We used a machine-learned model to estimate what the named method would give for every value below; these are not calculations or measurements. Some random noise has been added.

For the amorphous La0.8Si0.2O1.6/Si(001) interface with Bi on a host lattice site (remark: an idealized interface; a learned potential made the glass), estimated r2SCAN gives the segregation energy (negative when the best interface site is more stable than a site inside the semiconductor) as -0.2 eV.
For a system consisting of an extra Co atom between lattice sites next to Mo at a site normally held by Zr in ZrO2, the estimated HSE06 neutral-pair binding energy is 3.9 eV.
Estimated separation energy per unit area (after relaxation, impurity kept on the side that minimizes the energy) for the TiAl(101)/rhombohedral trifluoride-type AlF3(01-12) boundary decorated with 4.2e14 H atoms per square centimetre (remark: not checked against measurements) (estimated r2SCAN): 0.45 J/m².
We consider a film of Al(001) on LiF(001) (rock salt structure) with 14.1 F atoms per square nanometre at the interface (remark: this method failed a lab check: a work of adhesion's change between two substrates), for which the estimated r2SCAN+rVV10 work of separation is 0.5 J/m2.
Density functional theory with estimated HSE06 puts the interstitial-to-cluster binding energy for Cl at an interstitial site bound to a vacancy with four Zn on neighbouring lattice sites in silicon (remark: all defects neutral) at 5.3 eV.
System: an interstitial Mn atom at the ZrMo2 (relaxed from COD 1522745)/Si(111) interface (remark: an idealized interface); functional: estimated r2SCAN; bulk-to-interface segregation energy: -3.1 eV.
Result for the nearest-neighbour pair of the Si_Ga substitutional defect and one In atom in place of a host Ga atom in zinc-blende GaAs, estimated HSE06 level, neutral-state binding energy: 0.76 eV.
The separation energy per unit area (after relaxation, impurity kept on the side that minimizes the energy) obtained with estimated r2SCAN+rVV10 for the Au(111)/LiTaO3(10-10) (lithium niobate structure) junction incorporating 6.4e14 atoms/cm² of Mg (remark: this method failed a lab check: a work of adhesion's change between two substrates) is about 1.49 J/m2.
Property: relaxed interfacial work of separation; system: scheelite-type CaMoO4(001) covered first with B impurities at 1.3e15 cm⁻² and then with Au(001) (remark: this method failed a lab check: a work of adhesion's change between two substrates); estimated r2SCAN+rVV10 value: about 1.0 J/m².
